Values estimated by a neural network for known or invented materials (not first-principles results).

We ran an ML model of a dielectric-dependent hybrid + spin-orbit coupling on an Y₀.₅Bi₀.₅GaO₃/PbTiO₃ heterostructure, (001) orientation, at the in-plane lattice constant of SrTiO₃ (remark: this method failed a lab check) and found that its conduction band discontinuity ΔEc (positive if higher in PbTiO₃) is -1.6 eV.
We ran an ML model of a dielectric-dependent hybrid + spin-orbit coupling on a PbTi₀.₅Ge₀.₅O₃/PbHf₀.₂₅Ge₀.₇₅O₃ heterostructure, (001) orientation, at the in-plane lattice constant of LSAT (remark: this method failed a lab check) and found that its conduction band discontinuity ΔEc (positive if higher in PbHf₀.₂₅Ge₀.₇₅O₃) is -0.2 eV.
We ran an ML model of a dielectric-dependent hybrid + spin-orbit coupling on a PbZrO₃/Ba₀.₅Pb₀.₅HfO₃ heterostructure, (001) orientation, at the in-plane lattice constant of Ba₀.₅Ca₀.₅HfO₃ (remark: this method failed a lab check) and found that its conduction band discontinuity ΔEc (positive if higher in Ba₀.₅Pb₀.₅HfO₃) is 0.6 eV.
We ran an ML model of a dielectric-dependent hybrid + spin-orbit coupling on a β-In₀.₅Ga₁.₅O₃/β-Al₀.₂₅In₀.₂₅Ga₁.₅O₃ heterostructure, (001) orientation, at the in-plane lattice constant of β-Al₁.₅In₀.₂₅Ga₀.₂₅O₃ (remark: this method failed a lab check) and found that its conduction band discontinuity ΔEc (positive if higher in β-Al₀.₂₅In₀.₂₅Ga₁.₅O₃) is 0.4 eV.
We ran an ML model of a dielectric-dependent hybrid + spin-orbit coupling on a β-Al₀.₇₅Ga₁.₂₅O₃/β-AlIn₀.₅Ga₀.₅O₃ heterostructure, (010) orientation, at the in-plane lattice constant of β-Al₀.₅Ga₁.₅O₃ (remark: this method failed a lab check) and found that its conduction band discontinuity ΔEc (positive if higher in β-AlIn₀.₅Ga₀.₅O₃) is -0.8 eV.
We ran an ML model of a dielectric-dependent hybrid + spin-orbit coupling on a β-Al₀.₇₅Ga₁.₂₅O₃/β-In₀.₂₅Ga₁.₇₅O₃ heterostructure, (010) orientation, at the in-plane lattice constant of β-Al₀.₂₅In₀.₅Ga₁.₂₅O₃ (remark: this method failed a lab check) and found that its conduction band discontinuity ΔEc (positive if higher in β-In₀.₂₅Ga₁.₇₅O₃) is -0.9 eV.
When a BaZrO₃/Sr₀.₅Pb₀.₅Zr₀.₂₅Hf₀.₇₅O₃ heterostructure, (001) orientation, at the in-plane lattice constant of PbTiO₃ is calculated with an ML model of a dielectric-dependent hybrid + spin-orbit coupling (remark: this method failed a lab check), the conduction band discontinuity ΔEc (positive if higher in Sr₀.₅Pb₀.₅Zr₀.₂₅Hf₀.₇₅O₃) is 0.0 eV.
When a β-Al₀.₂₅Ga₁.₇₅O₃/β-Al₀.₂₅In₀.₅Ga₁.₂₅O₃ heterostructure, (2̄01) orientation, at the in-plane lattice constant of β-Al₀.₅In₀.₅GaO₃ is calculated with an ML model of a dielectric-dependent hybrid + spin-orbit coupling (remark: this method failed a lab check), the conduction band discontinuity ΔEc (positive if higher in β-Al₀.₂₅In₀.₅Ga₁.₂₅O₃) is 0.0 eV.
When an AgNbO₃/K₀.₅Ag₀.₅Ta₀.₂₅Nb₀.₇₅O₃ heterostructure, (001) orientation, at the in-plane lattice constant of PbZrO₃ is calculated with an ML model of a dielectric-dependent hybrid + spin-orbit coupling (remark: this method failed a lab check), the conduction band discontinuity ΔEc (positive if higher in K₀.₅Ag₀.₅Ta₀.₂₅Nb₀.₇₅O₃) is 0.1 eV.
We ran an ML model of a dielectric-dependent hybrid + spin-orbit coupling on a PbZrO₃/BaZr₀.₅Sn₀.₅O₃ heterostructure, (001) orientation, at the in-plane lattice constant of SrHf₀.₇₅Ti₀.₂₅O₃ (remark: this method failed a lab check) and found that its conduction band discontinuity ΔEc (positive if higher in BaZr₀.₅Sn₀.₅O₃) is 2.1 eV.
We ran an ML model of a dielectric-dependent hybrid + spin-orbit coupling on La0.5Bi0.5InO3/YLuO3 on SrHfO3(001) (remark: this method failed a lab check) and found that its conduction band discontinuity ΔEc (positive if higher in YLuO₃) is 2.1 eV.
When a SrZr₀.₂₅Sn₀.₇₅O₃/KNbO₃ heterostructure, (001) orientation, at the in-plane lattice constant of KNbO₃ is calculated with an ML model of a dielectric-dependent hybrid + spin-orbit coupling (remark: this method failed a lab check), the conduction band discontinuity ΔEc (positive if higher in KNbO₃) is -2.1 eV.
When a KTa₀.₅Nb₀.₅O₃/LaAl₀.₇₅Lu₀.₂₅O₃ heterostructure, (001) orientation, at the in-plane lattice constant of SrTiO₃ is calculated with an ML model of a dielectric-dependent hybrid + spin-orbit coupling (remark: this method failed a lab check), the conduction band discontinuity ΔEc (positive if higher in LaAl₀.₇₅Lu₀.₂₅O₃) is 3.1 eV.
We ran an ML model of a dielectric-dependent hybrid + spin-orbit coupling on La0.5Bi0.5Al0.75Sc0.25O3/BaZrO3 on SrTiO3(001) (remark: this method failed a lab check) and found that its conduction band discontinuity ΔEc (positive if higher in BaZrO₃) is 0.3 eV.
When a Ba₀.₅Ca₀.₅Zr₀.₅Hf₀.₅O₃/La₀.₅Y₀.₅ScO₃ heterostructure, (001) orientation, at the in-plane lattice constant of NdScO₃ is calculated with an ML model of a dielectric-dependent hybrid + spin-orbit coupling (remark: this method failed a lab check), the conduction band discontinuity ΔEc (positive if higher in La₀.₅Y₀.₅ScO₃) is 1.0 eV.
When a β-Al₁.₂₅In₀.₅Ga₀.₂₅O₃/β-Al₀.₅Ga₁.₅O₃ heterostructure, (010) orientation, at the in-plane lattice constant of β-AlGaO₃ is calculated with an ML model of a dielectric-dependent hybrid + spin-orbit coupling (remark: this method failed a lab check), the conduction band discontinuity ΔEc (positive if higher in β-Al₀.₅Ga₁.₅O₃) is 0.2 eV.
We ran an ML model of a dielectric-dependent hybrid + spin-orbit coupling on β-Al0.25In0.25Ga1.5O3/β-Al1.25Ga0.75O3 on β-Ga2O3(−201) (remark: this method failed a lab check) and found that its conduction band discontinuity ΔEc (positive if higher in β-Al₁.₂₅Ga₀.₇₅O₃) is 0.9 eV.
We ran an ML model of a dielectric-dependent hybrid + spin-orbit coupling on a Ba₀.₅Ca₀.₅Hf₀.₂₅Sn₀.₇₅O₃/PbTiO₃ heterostructure, (001) orientation, at the in-plane lattice constant of PbTiO₃ (remark: this method failed a lab check) and found that its conduction band discontinuity ΔEc (positive if higher in PbTiO₃) is -1.2 eV.
When a La₀.₅Y₀.₅Al₀.₅In₀.₅O₃/PbHfO₃ heterostructure, (001) orientation, at the in-plane lattice constant of LaGaO₃ is calculated with an ML model of a dielectric-dependent hybrid + spin-orbit coupling (remark: this method failed a lab check), the conduction band discontinuity ΔEc (positive if higher in PbHfO₃) is -2.2 eV.
When a Sr₀.₅Pb₀.₅HfO₃/Ba₀.₅Pb₀.₅TiO₃ heterostructure, (001) orientation, at the in-plane lattice constant of KTaO₃ is calculated with an ML model of a dielectric-dependent hybrid + spin-orbit coupling (remark: this method failed a lab check), the conduction band discontinuity ΔEc (positive if higher in Ba₀.₅Pb₀.₅TiO₃) is -1.2 eV.
We ran an ML model of a dielectric-dependent hybrid + spin-orbit coupling on a SrZrO₃/PbSnO₃ heterostructure, (001) orientation, at the in-plane lattice constant of PrScO₃ (remark: this method failed a lab check) and found that its conduction band discontinuity ΔEc (positive if higher in PbSnO₃) is -1.8 eV.
We ran an ML model of a dielectric-dependent hybrid + spin-orbit coupling on BaZr0.5Ti0.5O3/PbSnO3 on Ca0.5Pb0.5ZrO3(001) (remark: this method failed a lab check) and found that its conduction band discontinuity ΔEc (positive if higher in PbSnO₃) is -0.5 eV.
We ran an ML model of a dielectric-dependent hybrid + spin-orbit coupling on a β-Al₁.₂₅Ga₀.₇₅O₃/β-Al₀.₂₅In₀.₂₅Ga₁.₅O₃ heterostructure, (010) orientation, at the in-plane lattice constant of β-Al₀.₅Ga₁.₅O₃ (remark: this method failed a lab check) and found that its conduction band discontinuity ΔEc (positive if higher in β-Al₀.₂₅In₀.₂₅Ga₁.₅O₃) is -1.4 eV.
We ran an ML model of a dielectric-dependent hybrid + spin-orbit coupling on β-Al0.5In0.25Ga1.25O3/β-Al1.5Ga0.5O3 on β-In0.25Ga1.75O3(001) (remark: this method failed a lab check) and found that its conduction band discontinuity ΔEc (positive if higher in β-Al₁.₅Ga₀.₅O₃) is 1.0 eV.